Properties predicted by machine learning for possibly hypothetical materials (not simulated directly)

Compound & Functional & Remark & per-atom formation energy [eV/atom] \\
\hline
a-Si$_{0.81}$Mg$_{0.19}$O$_{1.081}$N$_{0.486}$ & ML-r2SCAN+rVV10 & a learned potential made the glass & -2.3 \\